formula & space group & system & functional & remark & result \\
\hline
Cr$_2$PbBaO$_5$ & P1 & - & ML-r2SCAN+U and HSE06 & - & refractive index 2.27 \\
SrMnSbF & P4/nmm & - & ML-r2SCAN+rVV10 & - & average sound velocity 2.61 km s⁻¹ \\
Cs4TeO4 & P-1 & - & ML-r2SCAN+SOC & - & bandgap (r2SCAN, SOC included) 2.75 eV \\
Fr4Na2Dy2Be2GeO10 & C2/m & - & ML-DFT-r2SCAN & 4f levels left out & r2SCAN band gap without spin-orbit coupling 3.58 eV \\
Sr2ZnBN3 & P63/mmc & at 300 K & ML-DFT-r2SCAN & - & median MFP of heat-carrying phonons 24.6 nm \\
Ir$_2$VTiCa & I$\bar{4}$m2 & - & ML-DFT-r2SCAN & - & interband imaginary permittivity ε″ at 1 eV 25.8 \\
C3H3MnNaO6 & P213 & - & ML-r2SCAN+U+rVV10 and HSE06 & - & refractive index anisotropy (Δn) 0.008 \\
Hf4InSnC2 & P-6m2 & - & ML-DFT-r2SCAN & - & elastic stiffness constant C$_{11}$ 284 GPa \\
C28H26P2O4Ti & C2 & - & ML-r2SCAN+rVV10 shifted to the HSE06 gap & - & threshold energy for direct absorption of 1 per micrometer 3.99 eV \\
VTaCu$_6$Se$_8$ & P$\bar{4}$m2 & - & ML-DFT-r2SCAN & - & band strength A of the most intense IR absorption 162 km/mol \\
ordered Cd$_{0.5}$Mg$_{0.5}$S & Pna2$_1$ & aluminum substituting for magnesium & ML-DFT-HSE06 & further charges may be stable & (0/1-) defect level below the bottom of the conduction band 0.01 eV \\
Pt$_3$NiCa$_4$Se$_3$S$_9$ & P6$_3$/mmc & - & ML-DFT-r2SCAN & - & estimated E$_g$^dir (with SOC) 0.60 eV \\
SnTl$_3$Br$_6$ & R$\bar{3}$ & - & ML-r2SCAN+rVV10 and r2SCAN & - & electron Fröhlich coupling constant 5.0 \\
P$_2$NSb & P6/mmm & - & ML-DFT-r2SCAN & - & magnetic moment per atom 0.000 μB/atom \\
C$_5$H$_7$Br$_2$ClN$_2$O & P2$_1$/c & - & ML-r2SCAN+rVV10 & - & amorphous limit of the lattice thermal conductivity 0.680 W/m-K \\
Au$_{16}$Sn$_3$In$_9$Mg$_4$Sr$_8$ & Amm2 & - & ML-DFT-r2SCAN & - & σ$_{abs}$/V for a small spherical nanoparticle in water at λ = 400–700 nm 21.1 μm²/μm³ \\
Ti$_2$Zn$_2$CaO$_7$ & P2$_1$ & - & ML-DFT-r2SCAN & - & elastic stiffness constant C$_{13}$ 96 GPa \\
Cs$_2$SeF$_6$ & P$\bar{3}$m1 & - & ML-DFT-r2SCAN & - & estimated band-gap deformation potential dE_g/d ln V 0.47 eV \\
CoV$_3$TiHf & R$\bar{3}$m & - & ML-DFT-r2SCAN & - & lightness (L*) 82.7 \\
NaIO$_2$F$_2$ & Pca2$_1$ & - & ML-DFT-r2SCAN & - & refractive index anisotropy (Δn) 0.096 \\
CaZnUO5 & C2/c & - & ML-r2SCAN shifted to the HSE06 gap+SOC & - & estimated E$_{onset}$ − E$_g$ 0.263 eV \\
ZnCa$_2$B$_2$Te$_2$Se$_4$ & P$\bar{1}$ & - & ML-r2SCAN+rVV10 and r2SCAN & - & electron polaron binding energy E$_p$ 37 meV \\
P4/nmm ZrSiS(001) on I4/mmm TiAl3(001) & - & - & ML-r2SCAN+rVV10 & - & CPD 0.51 eV \\
BaCa4SiPt6 & R3 & - & ML-DFT-r2SCAN & - & luminous transmittance T$_{lum}$ for a 10 nm thin film 33.2 % \\